Learned estimates of DFT results for materials that may not exist:

formula; symmetry; case; theory; percentage of κ_lat carried by phonon coherences
magnesium chromate; C2/m, No. 12; for T = 300 K; ML-r2SCAN meta-GGA; 34.9
Ga2SrTe4; I-42d, No. 122; for T = 300 K; ML-r²SCAN+rVV10; 9.4
SrBiAl2O6; R-3, No. 148; for T = 300 K; ML-r2SCAN meta-GGA; 10.1
Ac4Se3S3; P21/c; at 300 K; ML-r2SCAN meta-GGA; 9.0
SrLaCuTe3; P21/m; at 300 K; ML-r²SCAN+rVV10; 10.7
AlNa4Rb2BO6; P3, No. 143; for T = 300 K; ML-r2SCAN meta-GGA; 22.0
Sc2ZnSi3O10; P21/m, No. 11; for T = 300 K; ML-r2SCAN meta-GGA; 12.3
CaSbF7; P21/m; at 300 K; ML-r2SCAN meta-GGA; 40.1
In4Al8Sb9As3; Cm, No. 8; for T = 300 K; ML-r²SCAN+rVV10; 0.8
ordered K0.75Rb2.25MnO3; P-1, No. 2; for T = 300 K; ML-r²SCAN+U; 37.0
ordered ScAl2As1.5P1.5; R3m, No. 160; for T = 300 K; ML-r2SCAN meta-GGA; 0.8
lead bromofluoride; P4/nmm, No. 129; for T = 300 K; ML-r2SCAN meta-GGA; 15.8
ordered BaTe0.8Se0.2; I4/mmm, No. 139; for T = 300 K; ML-r²SCAN+rVV10; 3.6
Hg2MgS3; Cmc21, No. 36; for T = 300 K; ML-r²SCAN+rVV10; 22.0
MnAsP2O8; P21/m, No. 11; for T = 300 K; ML-r²SCAN+U; 6.3
Ti2Co2O7; Fd-3m, No. 227; for T = 300 K; ML-r²SCAN+U; 18.1
KYBeF6; P21/m; at 300 K; ML-r2SCAN meta-GGA; 31.3
V3CrTe2O11; P-6c2; at 300 K; ML-r2SCAN meta-GGA; 6.4
SrZrSi2O7; C2; at 300 K; ML-r2SCAN meta-GGA; 9.2
SrSnAs2O8; P-3, No. 147; for T = 300 K; ML-r²SCAN+U; 32.0
BaBAsO5; P3121, No. 152; for T = 300 K; ML-r2SCAN meta-GGA; 27.9
LiCrSe2; C2/m; at 300 K; ML-r²SCAN+rVV10; 2.1
Pt2PdMnO6; Cmmm, No. 65; for T = 300 K; ML-r²SCAN+U; 0.7
rubidium germanium chloride; P63/mmc, No. 194; for T = 300 K; ML-r²SCAN+U+rVV10; 33.0